crystal & theory & remark & electron barrier from the first layer into the second [eV] \\
\hline
Al0.3125Ga0.6875As0.6875P0.3125/ZnS0.3125Se0.5Te0.1875 heterojunction, (001) orientation, at the in-plane lattice constant of GaAs & ML-HSE06 + SOC & this method failed a lab check & -0.24 \\
InAlAs (In fraction 0.625)/In0.8125Ga0.1875As0.5P0.5 heterojunction, (001) orientation, at the in-plane lattice constant of In0.8125Al0.1875As & ML-HSE06 + SOC & this method failed a lab check & -0.23 \\
Cd0.8125Mg0.1875Se/ZnTe on ZnTe(001) & ML-HSE06 + SOC & this method failed a lab check & 1.20 \\
AlAsP (P fraction 0.1875)/InAlP (In fraction 0.375) heterojunction, (001) orientation, at the in-plane lattice constant of GaAs & ML-HSE06 + SOC & this method failed a lab check & 0.00 \\
In0.375Al0.0625Ga0.5625As0.125Sb0.875/In0.625Ga0.375As0.5625Sb0.4375 heterojunction, (001) orientation, at the in-plane lattice constant of InP & ML-HSE06 + SOC & this method failed a lab check & -0.48 \\
In0.125Al0.375Ga0.5As0.125Sb0.875/InAs heterojunction, (001) orientation, at the in-plane lattice constant of GaAs & ML-HSE06 + SOC & this method failed a lab check & -0.72 \\
InAlP (In fraction 0.0625)/InGaAs (In fraction 0.3125) heterojunction, (001) orientation, at the in-plane lattice constant of GaAs & ML-HSE06 + SOC & this method failed a lab check & -0.04 \\
In0.0625Al0.8125Ga0.125As0.9375Sb0.0625/GaAs heterojunction, (110) orientation, at the in-plane lattice constant of Ge & ML-HSE06 + SOC & this method failed a lab check & -0.11 \\
GaSb/Al0.0625Ga0.9375As0.1875Sb0.8125 heterojunction, (110) orientation, at the in-plane lattice constant of InP & ML-HSE06 + SOC & this method failed a lab check & -0.01 \\
Ge0.875Sn0.125/Si0.46875Ge0.53125 on Si(110) & ML-HSE06 + SOC & this method failed a lab check & 0.24 \\
SiGe (Ge fraction 0.3125)/SiGe (Ge fraction 0.21875) heterojunction, (001) orientation, at the in-plane lattice constant of Si0.4375Ge0.5625 & ML-HSE06 + SOC & this method failed a lab check & -0.09 \\
In0.25Al0.0625Ga0.6875As/Al0.75Ga0.25As0.875P0.125 heterojunction, (001) orientation, at the in-plane lattice constant of GaAs & ML-HSE06 + SOC & this method failed a lab check & 0.36 \\
GaSb/AlGaN (Al fraction 0.125) heterojunction, (0001) orientation, at the in-plane lattice constant of GaN & ML-HSE06 + SOC & this method failed a lab check & 0.23 \\
Al0.0625Ga0.9375As0.375P0.625/AlAsP (P fraction 0.25) heterojunction, (001) orientation, at the in-plane lattice constant of GaAs & ML-HSE06 + SOC & this method failed a lab check & -0.23 \\
InGaAs (In fraction 0.6875)/InGaAs (In fraction 0.3125) heterojunction, (001) orientation, at the in-plane lattice constant of Zn0.125Cd0.875Se & ML-HSE06 + SOC & this method failed a lab check & 0.10 \\
In0.5625Al0.1875Ga0.25As/InGaP (In fraction 0.8125) heterojunction, (001) orientation, at the in-plane lattice constant of InP & ML-HSE06 + SOC & this method failed a lab check & 0.18 \\
GaAsP (P fraction 0.1875)/Al0.5Ga0.5As0.5625P0.25Sb0.1875 heterojunction, (001) orientation, at the in-plane lattice constant of GaAs0.125P0.875 & ML-HSE06 + SOC & this method failed a lab check & -0.36 \\
ZnS0.6875Te0.3125/Si0.65625Ge0.25Sn0.09375 on Si0.75Ge0.25(001) & ML-HSE06 + SOC & this method failed a lab check & -0.27 \\
InGaP (In fraction 0.5625)/In0.3125Al0.6875As0.9375P0.0625 heterojunction, (001) orientation, at the in-plane lattice constant of GaAs & ML-HSE06 + SOC & this method failed a lab check & 0.11 \\
AlGaSb (Al fraction 0.0625)/In0.6875Al0.3125As0.875P0.125 heterojunction, (110) orientation, at the in-plane lattice constant of MgSe & ML-HSE06 + SOC & this method failed a lab check & -0.46 \\
InAlSb (In fraction 0.75)/In0.625Al0.375P0.6875Sb0.3125 heterojunction, (001) orientation, at the in-plane lattice constant of In0.75Ga0.25Sb & ML-HSE06 + SOC & this method failed a lab check & -0.29 \\
InAlAs (In fraction 0.5)/MgS0.4375Se0.1875Te0.375 heterojunction, (001) orientation, at the in-plane lattice constant of InP & ML-HSE06 + SOC & this method failed a lab check & 0.61 \\
AlSb/CdSe heterojunction, (001) orientation, at the in-plane lattice constant of GaSb & ML-HSE06 + SOC & this method failed a lab check & -1.28 \\
InGaN (In fraction 0.25)/InAlN (In fraction 0.3125) heterojunction, (0001) orientation, at the in-plane lattice constant of GaN & ML-HSE06 + SOC & this method failed a lab check & 0.49 \\